# ML estimates for materials that may not exist (not calculations)

We ran ML-r2SCAN on tetragonal Cu₂MgO₄Si (I-42m) (300 K) and found that its kL (no isotope scattering) is 3.7 W/m-K.

When monoclinic Cu₂O₈Sn₃ (C2/m) (300 K) is calculated with ML-r2SCAN, the kL (no isotope scattering) is 11.4 W/m-K.

When hexagonal BeMgO₃Zn (P6₃22) is calculated with ML-r2SCAN, the r2SCAN-BTE orientationally averaged lattice thermal conductivity at 300 K in the isotopically pure limit is 17.1 W/m-K.

We ran ML-r2SCAN+rVV10 on cubic Be₃Se₂SrTe₂ (P-43m) and found that its r2SCAN-BTE orientationally averaged lattice thermal conductivity at 300 K in the isotopically pure limit is 4.6 W/m-K.